Surrogate-model predictions

formula; case; theory; remark; -3/-4 transition level relative to the CBM (downward) [eV]
polar orthorhombic HfO2; first-neighbour pair formed by one Re atom in place of a host Hf atom and the Sr_Hf substitutional defect; ML-HSE06; shallow levels aren't counted; 0.81